Machine-learning estimates, not calculations

Q: What does ML-estimated HSE06 give for interstitial cobalt next to interstitial sodium in 4H-silicon carbide?
A: The binding energy (positive if they attract) (Fermi level at the valence band's top) is -0.71 eV.

Task: estimate the ML-HSE06 result for Si on Hf's site next to interstitial Ni in monoclinic HfO2 (space group P21/c) (remark: shallow levels aren't counted).
Answer: transition level above valence band (+2/+1) 2.28 eV